Output of a DFT surrogate for real and hypothetical materials (not simulated directly):

- PdCrAl2 [No. 225]: ML-r²SCAN, quasi-harmonic to first order mean linear thermal expansion at 300 K by r2SCAN 13.0 10⁻⁶/K
- Ba6Y2Fe4O15 [No. 5], Y on the Fe site (YFe): ML-r²SCAN with HSE06 band edges (remark: further charges may be stable) transition level above valence band (+1/0) 0.72 eV
- Si-Ca-O-N glass (cation ratio Si:Ca = 54:46, N/(N+O) = 0.3): ML-r²SCAN+rVV10 (remark: a learned potential made the glass) Young's modulus 96 GPa
- ThV4O12 [I41/acd]: ML-DFT-r2SCAN predicted band gap 3.15 eV
- amorphous Ge oxynitride with 40% N: ML-r²SCAN+rVV10 (remark: a learned potential made the glass) formation energy -1.06 eV/atom
- C13H13BrN2O2 [No. 4]: ML-DFT-HSE06 electronic permittivity 2.86
- BiAlTaOx glass (Bi:Al:Ta = 61:37:2): ML-r²SCAN with HSE06's shift (remark: a learned potential made the glass; this method failed a lab check) predicted Tauc gap 3.42 eV
- Pt2Ge on 6H-SiC(000-1): ML-DFT-r2SCAN interface energy 0.56 J/m²
- LaInOSe2 [No. 39], neutral Se vacancy defect (VSe), Se-rich: ML-DFT-r2SCAN formation energy 1.93 eV
- bilayer Nb2PdTe6: ML-r²SCAN+rVV10 (remark: this method failed a lab check) work of separation 0.360 J/m²
- NiCo2Te6 [No. 12]: ML-r²SCAN, quasi-harmonic to first order mean linear thermal expansion at 300 K by r2SCAN 12.8 10⁻⁶/K
- PdAlTe2 [No. 140]: ML-DFT-PBEsol shear modulus 15.0 GPa
- MnRu14Zn [No. 38]: ML-DFT-r2SCAN predicted band gap 0.00 eV
- DyYSb [No. 129]: ML-DFT-r2SCAN formation energy -1.01 eV per atom
- tungsten disilicide contact on 4H-SiC (0001): ML-DFT-r2SCAN interface energy 2.44 J/m²
- silver antimony disulfide (AgSbS2) [No. 122]: ML-B3LYP (remark: without LO-TO splitting) highest zone-center phonon frequency 326 cm⁻¹